{"compound": "monoclinic calcium silicon nitride (CaSiN₂)", "space_group": "No. 14", "method": "ML-r²SCAN shifted to the HSE06 gap", "RI (long-wavelength limit)": 2.05}
{"compound": "monoclinic Mg₂TeO₂(PO₄)₂", "space_group": "No. 12", "method": "ML-r²SCAN shifted to the HSE06 gap", "RI (long-wavelength limit)": 1.70}
{"compound": "BaRa2H12Se6S3", "space_group": "P21/m", "method": "ML-r²SCAN+rVV10 shifted to the HSE06 gap", "RI (long-wavelength limit)": 1.96}
{"compound": "NaPaIrO6", "space_group": "Imma", "method": "ML-r²SCAN shifted to the HSE06 gap", "RI (long-wavelength limit)": 2.81}
{"compound": "monoclinic ordered Ba₀.₅SrCa₁.₅SbN", "space_group": "No. 4", "method": "ML-r²SCAN+rVV10 shifted to the HSE06 gap", "RI (long-wavelength limit)": 2.79}
{"compound": "Ga2TeSe4", "space_group": "I4/m", "method": "ML-r²SCAN+rVV10 shifted to the HSE06 gap", "RI (long-wavelength limit)": 3.02}
{"compound": "orthorhombic MgCoO₃", "space_group": "No. 63", "method": "ML-r²SCAN shifted to the HSE06 gap", "RI (long-wavelength limit)": 2.89}
{"compound": "Se14H12O3", "space_group": "P-1", "method": "ML-r²SCAN+rVV10 shifted to the HSE06 gap", "RI (long-wavelength limit)": 2.36}